| Compound | Theory | Remark | Work of interfacial separation per unit area [J m-2] |
|---|---|---|---|
| Ga(010) on Pd2Si(11−21) (Fe2P structure) | ML-r2SCAN+rVV10 | this method failed a lab check | 2.38 |